Estimates, from a fitted model

compound | ML-estimated thermal conductivity k [W/(m K)]
K₀.₆Na₀.₄YW₂O₈ is 2.77
CaV₂WO₈ is 2.15
Bi₂Pb₂S₇ is 0.75
LaBWO₆ is 3.43
Cd₀.₉₆Mg₀.₀₄Te is 2.98
RbP₂Se₆ is 1.06
HfBeO₃ is 10.7
Co3BF9 is 2.02
Hf0.8Ti0.2CoSb is 8.6
Cd₀.₇Mg₀.₃SiP₂ is 7.8
AlTlTe₂PdS is 0.72
Y0.1Mn3Sb1.9Te6 (space group P-31c) is 1.06
Cs3Hg2Br3Cl4 is 0.344
Ce₆B₂Br₃N₃ is 1.85
Ge₁.₂Sn₀.₈Sb₂Te₅ is 0.52
TbCl3O12 is 1.91
Nb2PdS6 is 13.0
LiTl₂I₃ (space group R-3) is 0.283
RbLu(WO₄)₂ is 2.71
Mo11Ge8 (space group Pnma) is 8.0
Sr₃Si₂C₃O₁₃ is 1.68
Zr₀.₃₅Ti₀.₆₅PdSb is 2.08
NaTiIn₃S₇ is 1.04
YSe₁.₃O₀.₁H₀.₂ is 1.69